Machine-learning estimates, not calculations

## SnO2 (100) [P42/mnm] on a Nd2O2Se (01-11) [P-3m1] substrate
ML-predicted r²SCAN+rVV10 results
work of separation: 1.14 J/m²

## LaRh (010) [Cmcm] on a TaSi2 (0001) [P6422] substrate
ML-predicted r²SCAN+rVV10 results
work of separation: 2.71 J/m²

## CuAu (110) [P4/mmm] on a TiRe (110) [Pm-3m] substrate
ML-predicted r²SCAN+rVV10 results
work of separation: 4.26 J/m²

## OsAs2 (101) [Pnnm] on an AlInAs2 (100) [P-4m2] [zincblende (110)] substrate
ML-predicted r²SCAN+rVV10 results
work of separation: 1.58 J/m²

## Er (10-10) [P63/mmc] on a Mo5Si3 (101) [I4/mcm] substrate
ML-predicted r²SCAN+rVV10 results
work of separation: 3.5 J/m²

## NbC (100) [Fm-3m] on a TaSi2 (10-10) [P6422] substrate
ML-predicted r²SCAN+rVV10 results
work of separation: 2.7 J/m²

## IrGe4 (10-11) [P3121] on a PtAs2 (100) [Pa-3] substrate
ML-predicted r²SCAN+rVV10 results
remark: this method failed a lab check: work of separation
work of separation: 1.68 J/m²

## Fm-3m Cu(110) on Fd-3m PrMg2(110)
ML-predicted r²SCAN+rVV10 results
work of separation: 2.73 J/m²

## Pd2B (101) [Pnnm] on a Hf2S (10-10) [P63/mmc] substrate
ML-predicted r²SCAN+rVV10 results
work of separation: 2.77 J/m²

## HgI2 (001) [P42/nmc] on a Sc2O3 (100) [Ia-3] substrate
ML-predicted r²SCAN+rVV10 results
work of separation: 0.8 J/m²

## Pd3Sn (111) [Pm-3m] on a TbAs (100) [Fm-3m] substrate
ML-predicted r²SCAN+rVV10 results
work of separation: 1.77 J/m²

## NbIr3 (100) [Pm-3m] on a NdHg (111) [Pm-3m] substrate
ML-predicted r²SCAN+rVV10 results
work of separation: 3.88 J/m²

## RuB2 (110) [Pmmn] on an Ag (100) [Fm-3m] substrate
ML-predicted r²SCAN+rVV10 results
work of separation: 2.55 J/m²

## CuS (0001) [P63/mmc] on a TaS3 (10-1) [P21/m] substrate
ML-predicted r²SCAN+rVV10 results
work of separation: 0.56 J/m²

## PdGe (011) [Pnma] on a Sn (110) [I41/amd] substrate
ML-predicted r²SCAN+rVV10 results
work of separation: 1.46 J/m²

## Ni3B (010) [Pnma] on a Pt2B (0001) [P63/mmc] substrate
ML-predicted r²SCAN+rVV10 results
work of separation: 4.42 J/m²

## Hf5Ge3 (10-11) [P63/mcm] on an In6S7 (001) [P21/m] substrate
ML-predicted r²SCAN+rVV10 results
remark: this method failed a lab check: work of separation
work of separation: 2.45 J/m²

## I4/m Nb5Se4(110) on Pnnm CaBr2(100)
ML-predicted r²SCAN+rVV10 results
remark: this method failed a lab check: work of separation
work of separation: 0.55 J/m²

## CdBr2 (0001) [P63mc] [4H polytype] on a NdAlO3 (0001) [R-3c] substrate
ML-predicted r²SCAN+rVV10 results
work of separation: 0.34 J/m²

## Na (110) on Si-terminated W5Si3-structured W5Si3 (110)
ML-predicted r²SCAN+rVV10 results
remark: this method has passed no lab check, and failed one on pairs that react
work of separation: 1.29 J/m²

## Hf (10-10) [P63/mmc] on a CuAu (110) [P4/mmm] substrate
ML-predicted r²SCAN+rVV10 results
work of separation: 3.84 J/m²

## I4/mmm Na2HgO2(001) on P4/nmm SrHCl(001)
ML-predicted r²SCAN+rVV10 results
work of separation: 0.17 J/m²

## NaO (10-10) [P-62m] on a CuI (11-20) [P63mc] substrate
ML-predicted r²SCAN+rVV10 results
work of separation: 0.68 J/m²

## Nb (110) [Im-3m] on a UO3 (100) [Pm-3m] substrate
ML-predicted r²SCAN+rVV10 results
remark: this method failed a lab check: work of separation
work of separation: 2.91 J/m²